{"formula": "Ga32Ge16Te15Se", "sg": "#81", "xc": "ML-HSEsol", "estimated band gap [eV]": 1.0}